ML-r2SCAN+rVV10 predicts that Cd6In2GaAs3S6 (space group C2/c) (temperature: 300) has an average lattice thermal conductivity κL at 300 K without isotope scattering (Boltzmann transport equation, r2SCAN) of 4.1 W/(m K).

ML-r2SCAN+rVV10 predicts that trigonal Pr2O2Se (0001) deposited on trigonal Si3N4 (10-10) (remark: this method failed a lab check) has an ideal work of separation of 2.30 J m⁻².